amorphous SiO2/HfO2 with an oxide layer of Hf, at 10.9×10¹⁴ cations/cm² was studied in ML-r2SCAN (remark: a learned potential made the glass; this method failed a lab check; the HfO2 is largely crystalline), where its threshold shift equals -0.171 V.
Within ML-r2SCAN, Co2SbGe (#57) is found to have a plasma frequency of 3.67 eV.
Within ML-r2SCAN+rVV10, a neutral Ag vacancy in AgHg2AlSe4 (I-42m) (Ag-rich) is found to have a defect formation energy of 0.79 eV.
Within ML-r2SCAN+rVV10, a-ZrHfON (34.3 at.% Zr, 2.2 at.% Hf, 44.4 at.% O and 19 at.% N) (remark: a learned potential made the glass) is found to have a density of 5.85 g/cm³.
LaCo6B6 (P1) was studied in ML-r2SCAN, where its plasma frequency equals 1.49 eV.
Pr4NSe3Cl3 (#186) was studied in ML-r2SCAN, where its mean electron mass equals 3.1 electron masses.
cubic Li2S(111) contacted by W(100) [Im-3m] was studied in ML-r2SCAN+rVV10 with HSE06 band edges (remark: this method failed a lab check), where its electron barrier equals 0.66 eV.
Within ML-r2SCAN+rVV10, monolayer arsenene on Y(0001) is found to have a unrelaxed work of separation of 4.03 J/m².
Mg3Ge2O7 (#36) was studied in ML-r2SCAN (remark: without LO-TO splitting), where its top optical phonon equals 783 cm⁻¹.
a-Se-Ga-Ba-Nb (25 at.% Ga, 24 at.% Ba and 14 at.% Nb, balance Se) was studied in ML-r2SCAN+rVV10 (remark: a learned potential made the glass), where its density equals 5.19 g/cm³.
Al_Be in Cd3BeSe4 (#215) (in the growth that favours it most) was studied in ML-r2SCAN+rVV10 with HSE06 band edges (remark: further charges may be stable), where its formation energy with Fermi level in mid gap equals -0.70 eV.
Within ML-HSE06, Pd2ZrO6 (#137) is found to have a static permittivity of 21.6.
ZrMnPt6 (#109) was studied in ML-PBEsol, where its energy of formation equals -0.60 eV per atom.
Within ML-r2SCAN, Na2Y2ClF7 (#144) is found to have a bulk modulus of 65 GPa.
Within ML-HSE06, Fe_Bi in high-temperature monoclinic bismuth phosphate (remark: further charges may be stable) is found to have a transition level above valence band (0/-1) of 2.21 eV.
Within ML-r2SCAN, Lu2Ta4Ga3C3 (#63) is found to have a bulk modulus of 168 GPa.